Estimates, from a fitted model

# ML-estimated Debye temperature θ_D [K]; ML-estimated melting temperature T_m [K]; ML-estimated total thermal conductivity [W/(m K)]; ML-estimated bulk modulus [gigapascals]; ML-estimated modulus of rigidity [GPa]
Fe₂.₃K₀.₇S₄ | 246 1093 4.25 27.2 14
Dy₀.₉₆Sc₀.₀₄HO | 401 1930 2.94 116 62
Sn₂GaLi | 237 562 20.0 42.7 23
TaSe₁.₅Te₀.₅ | 175 1506 5.3 48.1 26
CoNa₃Ba₃I₃O₁₃ | 274 1101 1.04 45.8 23
Sr2Ge3Au | 256 1348 7.3 57 35
Co7B3 | 545 1518 22.9 251 110
Ba₂YP₄O₈ | 349 1424 1.91 54 32
O₅Sn₂Al | 489 1830 7.0 151 71
CoLiP | 432 1322 15.7 66 49
Na0.25K0.75CdBi | 137 746 0.78 23.6 12
R3m CrK₀.₀₆Cu₀.₉₄Se₂ | 210 1294 0.97 67 30
B₂AgIr₂ | 298 1613 18.4 223 80
NiMgS₂ | 407 1519 4.63 71 42
Co₅₀Ti₂₇In₁₀.₇₁B₁₂.₂₉ | 461 1671 24.1 195 90
CuLuSb₂ | 202 1343 23.3 77 27
Fe₀.₅₃Co₀.₄₇Sb₂S₄ | 246 921 1.26 39.6 21
SrCo2S2 | 316 1497 4.20 67 38
Y0.15La0.85Os4As12 | 355 1707 3.65 144 80
CaNi10As6 | 339 1391 8.2 143 54
RhYCaSi₂ | 365 1762 10.6 89 56
AlEuGe | 286 1486 3.35 51 38
DyBi2Pt2 | 159 1488 11.9 106 28
MnCo₂C | 455 1496 20.9 214 90